Surrogate-model predictions

Formula, Symmetry, Case, Theory, Result
θ-Al2O3, C2/m, substitutional P on the Al site next to interstitial vanadium, ML-predicted HSE06 hybrid DFT, Eb for Fermi level at the valence band maximum (positive means attraction) -1.57 eV
polar orthorhombic HfO2, -, lanthanum on the hafnium site next to an oxygen atom at an interstitial site, estimated HSE06, binding energy (positive if they attract) (Fermi level at mid-gap) 0.37 eV
4H-SiC, -, Sr at a site normally held by Si and the C vacancy side by side, ML-predicted HSE06, "complex binding energy, Sr_Si(-2) + v_C(+2) → Sr_Si–v_C(0) 5.08 eV"
molybdenite (MoS2), P63/mmc, Li on Mo's site next to interstitial Cl, ML-HSE06, pair binding energy at total charge -2 2.16 eV
silicon, -, Se on Si's site next to interstitial F, estimated HSE06, complex binding energy for total charge 0 1.09 eV
2H-WS2, -, Al_W-Ni_i complex, ML-predicted HSE06, binding energy (positive if they attract) (Fermi level at the conduction band's bottom) 0.66 eV
"crystalline InGaZnO4, with Ga and Zn ordered in rows", -, first-neighbour pair formed by Li substituting for Zn and Cd at a site normally held by In, ML-HSE06, binding energy (positive if they attract) (Fermi level at the valence band's top) 0.22 eV
cubic BN, -, arsenic replacing a nitrogen atom paired with gallium replacing a nitrogen atom, surrogate HSE06, association energy for As_N(0) + Ga_N(-2) → As_N–Ga_N(-2) 0.12 eV
diamond (C), -, F_i interstitial paired with a Mn_i interstitial, ML-predicted HSE06, binding energy when E_F lies at the valence band's top 3.01 eV
β-Ga2O3, C2/m, C_Ga-N_i complex, ML-predicted HSE06, charge-neutral pair binding energy 3.62 eV
germanium, -, nearest-neighbour pair of interstitial N and K at an interstitial site, ML-estimated HSE06, Fermi-level-dependent binding energy at mid-gap 0.78 eV
beta-Si3N4, P63/m, single Be atom replacing Si as a nearest neighbour of substitutional C on the Si site, ML-HSE06, binding energy (positive if they attract) (Be_Si(0) + C_Si(+1) → Be_Si–C_Si(+1)) 1.35 eV